Estimates, from a fitted model

# ML-estimated band gap [eV]; ML-estimated thermal conductivity [W/mK]; ML-estimated Debye temperature θ_D [kelvins]; ML-estimated modulus of compression [GPa]
Cs2Zr0.98Te0.02Cl6 = 4.52, 0.69, 151, 12
Zn2Rb2S3 = 3.77, 1.28, 240, 33
NaGaSi0.95Ge0.05 = 0.73, 3.09, 304, 39
CrSiP0.75Sb0.25O6 = 3.35, 4.55, 583, 80
SnBi2Ta2O9 = 3.31, 1.29, 347, 110
Zn2As6O17 = 4.23, 6.2, 446, 100
Ag2WI4O14 = 3.26, 0.68, 212, 37
InAg1.75Bi3.45Ga2.3Se11 = 1.14, 0.433, 177, 36
Zn0.77Fe0.23S = 2.56, 4.92, 329, 71
Cu3As0.99Fe0.01S4 [I-42m] = 1.23, 3.21, 328, 80
InRbSe4Sn = 2.02, 0.76, 149, 17
K0.95Na0.05SrF3 = 10.23, 2.48, 335, 44
SrCuSe0.5Te1.5O6 = 2.48, 1.51, 298, 52
Zn0.7Fe0.3S = 2.26, 3.86, 319, 68
Ir3Sn3IO7 = 1.06, 5.8, 263, 90
Lu0.64Ho0.36VO4 = 3.66, 6.4, 409, 140
Ti4Rb2O9 = 3.30, 2.31, 488, 110
Gd2MnSn0.05Pb0.95O6 = 1.88, 1.38, 343, 140
Al2Cu0.7Zn0.3O4 = 2.98, 6.6, 718, 200
CsHS0.75Se0.25 = 3.73, 0.79, 143, 14
Bi3Br8 = 2.53, 0.486, 112, 13